{"compound": "UTa2OS6Cl6", "space_group": "P-1", "method": "ML-r2SCAN meta-GGA", "remark": "without LO-TO splitting", "ω_max(Γ) [1/cm]": 761}
{"compound": "a-In4Ge8Se88 (at.%)", "method": "ML-r2SCAN meta-GGA", "remark": "a learned potential made the glass", "static relative permittivity": 9.3}
{"compound": "Ca-Ni-Pt-Rh compound Ca8Ni12Pt3Rh", "space_group": "R-3m", "method": "ML-r2SCAN meta-GGA", "E_f [eV atom⁻¹]": -0.35}
{"compound": "ordered MgTe0.125S0.875", "space_group": "P63/mmc", "method": "ML-HSEsol", "remark": "without LO-TO splitting", "ω_max(Γ) [1/cm]": 417}
{"compound": "a-Ta0.55Ge0.38Ti0.07O1.46N0.54", "method": "ML-r2SCAN meta-GGA", "remark": "a learned potential made the glass", "predicted band gap E_g including band-tail states [eV]": 2.52}
{"compound": "Ca-Ag compound Ca2Ag3", "space_group": "Immm", "system": "(011) surface", "method": "ML-r2SCAN+rVV10", "specific surface energy [J/m²]": 0.85}
{"compound": "crystalline NbN on amorphous HfSiO4 with 7 O/nm² between them", "method": "ML-r2SCAN meta-GGA", "remark": "a learned potential made the glass", "rigid work of separation [J/m²]": 2.49}
{"compound": "Ca2Ni11O13", "space_group": "Immm", "method": "ML-r2SCAN+U", "remark": "without LO-TO splitting", "ω_max(Γ) [1/cm]": 599}